Estimated by a model fitted to DFT

| formula | symmetry | system | theory | remark | result |
|---|---|---|---|---|---|
| α-Al2O3 | - | F occupying one O site next to an extra O atom between lattice sites | ML-HSE06 | - | complex binding energy for total charge -1 2.13 eV |
| o-HfO2 | Pca21 | W on Hf's site next to interstitial Mn | surrogate HSE06 | shallow levels aren't counted | location of ε(-5/-7) above the valence band edge 5.93 eV |
| diamond cubic Si | - | P on Si's site next to interstitial C | ML-predicted HSE06 | shallow levels aren't counted | transition level above valence band (0/-1) 0.89 eV |
| ZrO2 | - | diffusing Al interstitials in the +3 charge state, monoclinic | ML-estimated r2SCAN | - | migration barrier 2.19 eV |